A fitted model's guesses for possibly hypothetical materials (not calculations).

[ML-r2SCAN+rVV10] a-Si₅₄N₄₆ (density 2.540 g/cm³) (remark: a learned potential made the glass): E_form = -0.73 eV atom⁻¹
[ML-r2SCAN+rVV10] amorphous Si68Zr32 oxynitride with 39% N (remark: a learned potential made the glass): E_form = -2.35 eV atom⁻¹